{"compound": "Bi4C8Nb6Zr3(100) surface", "space_group": "Im-3", "method": "ML-r2SCAN", "work function Φ [eV]": 4.20}
{"compound": "BMn6Sn2(10-10) surface", "space_group": "P-62m", "method": "ML-r2SCAN", "work function Φ [eV]": 4.35}
{"compound": "BaNi2O6Pr(12-1) surface", "space_group": "P2_1/m", "method": "ML-r2SCAN", "work function Φ [eV]": 5.51}
{"compound": "WNi5Zn4", "space_group": "P4/mmm", "system": "(110) surface", "method": "ML-r2SCAN", "work function Φ [eV]": 4.84}
{"compound": "AuHf4Si4(10-2) surface", "space_group": "C2/m", "method": "ML-r2SCAN", "work function Φ [eV]": 4.27}
{"compound": "FeGa7Mg7Ni2Pd50(113) surface", "space_group": "P4/mmm", "method": "ML-PBEsol", "work function Φ [eV]": 4.81}
{"compound": "Ge3Sb2Te3(110) surface", "space_group": "Pm-3m", "method": "ML-r²SCAN+rVV10", "work function Φ [eV]": 4.48}
{"compound": "Ca4PSe3(201) surface", "space_group": "Cmmm", "method": "ML-r²SCAN+rVV10", "work function Φ [eV]": 4.16}